ML estimates for known or invented materials (not calculations)

ML-r²SCAN gives a neutral oxygen-site vacancy in orthorhombic Ti₂CaO₄ [#62] (O-rich) a formation enthalpy of 6.39 eV.

ML-r²SCAN gives a neutral selenium-site vacancy in hexagonal Mo₁₅Ta₂Se₂₀ [#187] (Se-rich) a formation enthalpy of 2.83 eV.

ML-r²SCAN predicts that a neutral antimony-site vacancy in rhombohedral Pd₂₇Ni₂₅Sb₂₆ [#146] (Sb-rich) has a formation enthalpy of 2.32 eV.

ML-r²SCAN gives a neutral As vacancy in Gd4AsSe3 [Pm-3m] (As-rich) a formation enthalpy of 4.25 eV.

ML-r²SCAN predicts that a neutral hafnium-site vacancy in tetragonal PdVHf₂ [#123] (Hf-rich) has a formation enthalpy of 2.68 eV.

ML-r²SCAN gives a neutral nickel-site vacancy in trigonal Ni₅SiB [#157] (Ni-rich) a formation enthalpy of 1.02 eV.

ML-r2SCAN+U gives a neutral oxygen-site vacancy in monoclinic Ce₂RbCsC₄O₁₂ [#8] (O-rich) a formation enthalpy of 4.48 eV.

ML-r2SCAN+rVV10 gives a neutral sulfur-site vacancy in jalpaite (CuAg₃S₂) (S-rich) a formation enthalpy of 1.67 eV.

ML-r²SCAN gives a neutral carbon-site vacancy in tetragonal LiH₆C₆N₃ [#139] (C-rich) a formation enthalpy of 0.41 eV.

ML-r²SCAN predicts that a neutral Ti vacancy in Pb2ZrTiO6 [Pm] (Ti-rich) has a formation enthalpy of 12.81 eV.

ML-r2SCAN+rVV10 predicts that a neutral bismuth-site vacancy in tetragonal Bi₉V₆S₂₀ [#121] (Bi-rich) has a formation enthalpy of 0.08 eV.

ML-r2SCAN+U gives a neutral Te vacancy in Sr2CoTeO6 [P-1] (Te-rich) a formation enthalpy of 8.50 eV.

ML-r²SCAN predicts that a neutral nitrogen-site vacancy in hexagonal Hf₅Ga₂N₃ [#188] (N-rich) has a formation enthalpy of 3.96 eV.

ML-r²SCAN predicts that a neutral Tl vacancy in K3Ca4TlCu12O20 [I4/m] (Tl-rich) has a formation enthalpy of 4.46 eV.

ML-r²SCAN gives a neutral Sr vacancy in SrIr2Ga5 [Immm] (Sr-rich) a formation enthalpy of 3.39 eV.

ML-r²SCAN predicts that a neutral cobalt-site vacancy in orthorhombic Co₂Sc₃La [#74] (Co-rich) has a formation enthalpy of 0.75 eV.

ML-r²SCAN gives a neutral O vacancy in Zn4W3TeO16 [P2] (O-rich) a formation enthalpy of 2.14 eV.

ML-r²SCAN gives a neutral antimony-site vacancy in orthorhombic Sc₅As₄Sb [#71] (Sb-rich) a formation enthalpy of 2.40 eV.

ML-r²SCAN gives a neutral erbium-site vacancy in cubic ErH₂ [#225] (Er-rich) a formation enthalpy of 3.41 eV.

ML-r²SCAN gives a neutral tin-site vacancy in hexagonal SnZnY [#194] (Sn-rich) a formation enthalpy of 2.89 eV.

ML-r²SCAN gives a neutral cobalt-site vacancy in hexagonal Bi₂Co [#194] (Co-rich) a formation enthalpy of -0.15 eV.

ML-r2SCAN+U gives a neutral W vacancy in Ca2CuWO6 [R-3m] (W-rich) a formation enthalpy of 12.54 eV.

ML-r²SCAN predicts that a neutral oxygen-site vacancy in tetragonal Ta₄Hf₃GaBa₈O₂₄ [#99] (O-rich) has a formation enthalpy of 6.45 eV.

ML-r²SCAN gives a neutral calcium-site vacancy in orthorhombic RhCa [#63] (Ca-rich) a formation enthalpy of 2.94 eV.